Estimated by a model fitted to DFT

ML-predicted HSE06 run on polar orthorhombic HfO2, interstitial Li next to interstitial Li finished: binding energy at E_F = the host's own trapped hole's level = -0.03 eV
ML-HSE06 run on SiC (F-43m), migration of interstitial P, 3C, charge +5 finished: rate-limiting migration barrier = 3.98 eV
surrogate HSE06 run on wurtzite GaN (P63mc), W-on-Ga substitution immediately neighbouring an extra Mn atom between lattice sites (remark: shallow levels aren't counted) finished: transition level above valence band (+2/+1) = 1.85 eV
estimated HSE06 run on α-Al2O3 (R-3c), complex of Sr substituting for Al and C occupying one Al site at nearest-neighbour separation finished: energy gain upon C_Al(+1) + Sr_Al(+1) → C_Al–Sr_Al(+2) = 1.35 eV
estimated HSE06 run on cubic BN, Cl_N substitution paired with iodine substituting for nitrogen finished: binding energy (positive if they attract) (between neutral defects) = 0.7 eV
ML-predicted HSE06 run on monoclinic ZrO2, Ba atom occupying a Zr site paired with an Y_Zr substitution finished: defect-pair binding energy for Ba_Zr(+1) + Y_Zr(0) → Ba_Zr–Y_Zr(+1) = 0.44 eV
surrogate HSE06 run on wurtzite ZnO, F_O-F_i complex finished: energy released by the reaction F_O(+1) + F_i(-1) → F_O–F_i(0) = 1.1 eV
estimated HSE06 run on beta-Ga2O3 (C2/m), Hf on Ga's site next to interstitial Na finished: binding energy in the neutral charge state = -0.34 eV
ML-r2SCAN run on AlN (P63mc), Ge migration by the interstitial mechanism, wurtzite, charge +2 finished: migration barrier = 1.24 eV
ML-HSE06 run on β-Si3N4 (P63/m), C on the N sublattice with substitutional C on the N site as its nearest neighbour (remark: shallow levels aren't counted) finished: transition level above valence band (+1/0) = 1 eV
ML-estimated HSE06 run on cubic diamond (C), nearest-neighbor pair of a Cu interstitial and B substituting for C finished: binding energy at E_F = the conduction band's bottom = -0.39 eV
estimated HSE06 run on α-quartz SiO2, Na at a Si site paired with an extra, interstitial Cr atom finished: binding energy (positive if they attract) (Na_Si(-2) + Cr_i(+1) → Na_Si–Cr_i(-1)) = 4.44 eV
estimated HSE06 run on 2H-MoS2 (P63/mmc), Nb-on-Mo substitution immediately neighbouring substitutional Re on the Mo site finished: binding energy (positive if they attract) (between neutral defects) = 1.35 eV